Estimates, from a fitted model

compound | ML-estimated Debye temperature [K]
Zn2Sb0.98Ge0.02, 199
Si3Zr, 592
Ge2Rh15S15, 353
cubic KO12Pb3Ru4 [Im-3, #204], 367
La3Sn4Pt3, 223
hexagonal GeS2Ta [P6_3/mmc, #194], 271
Al2K3P3, 276
SnTe2, 153
Nb0.48Te2Mo0.52, 182
Al3Si3S11, 306
Cl5Ir3O10Te4, 202
Nb2P0.68As0.32C, 552
Ba0.92Ni4Sb6.26Sn5.74, 269
BaPSn, 219
PtSn2Sr, 207
AlSi6, 545
P12Rh19Sr5, 343
Cr0.15P0.85Ir, 328
cubic Ge3Y [Pm-3m, #221], 303
cubic LaLi3O12Ru4 [Im-3, #204], 507
Bi5Ca5In4, 160
Xe0.4Ir0.6, 192
Ge2HoOs2, 263
B2HfPb, 294
Ru3Sc9Si, 321
Fe2Pt3Si5, 358
NaO5PZn3, 384
CoZn2, 352
Sr2CuTe0.81W0.19O6, 395
BaSr2O3, 362
Fe2Pt, 290
K6Tl2As3, 161